ZnO(0001)A [P6₃mc] on a Gd₃BiO₃(001) [C2/m] substrate by ML-r2SCAN+rVV10 => interfacial dipole energy 1.28 eV
BaF₂(110) [Fm-3m] on a SnF₃(100) [Fm-3m] substrate by ML-r2SCAN+rVV10 => interfacial dipole energy -2.26 eV